Surrogate-model predictions

crystal & space group & case & theory & remark & result \\
\hline
bulk hexagonal BN & - & 1NN complex of Na on the B sublattice with the Ni_i defect & estimated HSE06 & - & binding energy with the Fermi level at the conduction band's bottom 0.98 eV \\
zinc-blende GaP & - & Zn replacing a Ga atom paired with Zn replacing a Ga atom & ML-predicted HSE06 & - & binding energy (positive if they attract) (Fermi level at the valence band's top) 0.04 eV \\
diamond & - & S on C's site next to Sb on C's site & ML-predicted HSE06 & shallow levels aren't counted & transition level above valence band (+1/0) 2.75 eV \\
bixbyite In2O3 & Ia-3 & substitutional yttrium on the indium sublattice beside a C_O substitution & estimated HSE06 & shallow levels aren't counted & ε(+6/+4) above the valence band maximum 1.43 eV \\
c-BAs & - & Zn atom occupying a B site beside Ta substituting for B & estimated HSE06 & - & neutral-state association energy 1.8 eV \\
θ-Al2O3 & - & Ta at a site normally held by Al and a single B atom replacing Al side by side & ML-HSE06 & shallow levels aren't counted & ε(+2/+1) − E_V 4.03 eV \\
4H-SiC & - & F_C-S_Si complex & surrogate HSE06 & - & binding energy (positive if they attract) (F_C(0) + S_Si(0) → F_C–S_Si(0)) 2.89 eV \\
crystalline InGaZnO4, with Ga and Zn ordered in rows & - & nearest-neighbor pair of a Fe atom at an interstitial site and W on the In site & estimated HSE06 & shallow levels aren't counted & +2/+1 level, VBM-referenced 2.65 eV \\
TiO2 & P42/mnm & Cl migration by the interstitial mechanism, rutile, charge +3 & surrogate HSE06 & - & migration enthalpy 1.25 eV \\
wurtzite ZnO & - & Ba on Zn's site next to Li on Zn's site & ML-predicted HSE06 & shallow levels aren't counted & (0/-1) level measured from the valence band maximum 0.47 eV \\
Si & Fd-3m & Sn hopping via vacancies, diamond-cubic, on Si's site, paired with a vacancy of Si, charge -2 & ML-estimated r2SCAN & - & energy barrier for diffusion (excluding formation) 1.61 eV \\
bulk 2H-WS2 & - & Na_W-H_i pair & surrogate HSE06 & - & binding energy (positive if they attract) (Na_W(-1) + H_i(+1) → Na_W–H_i(0)) 1.53 eV \\